the Ti host with Pb solute at T = 650 K was studied in ML-DFT (r2SCAN), where its free energy of solute segregation to grain boundaries equals -0.35 eV.
A dilute substitutional oxygen atom (O<sub>C</sub>) in hexagonal C [P6<sub>3</sub>/mmc] was studied in ML-r²SCAN+rVV10, where its solution energy relative to the elemental solute equals 3.23 eV.
SrMoO<sub>4</sub>(001) (I4<sub>1</sub>/a)/SrHfO<sub>3</sub>(001) (Pnma) was studied in ML-r²SCAN+rVV10 with HSE06 band edges, where its valence band offset of SrMoO<sub>4</sub> with respect to SrHfO<sub>3</sub> equals -1.07 eV.
amorphous Hf<sub>31.8</sub>In<sub>3.9</sub>O<sub>54</sub>N<sub>10.3</sub> was studied in ML-r²SCAN with HSE06's shift (remark: a learned potential made the glass; this method failed a lab check), where its estimated Tauc-plot optical bandgap equals 3.88 eV.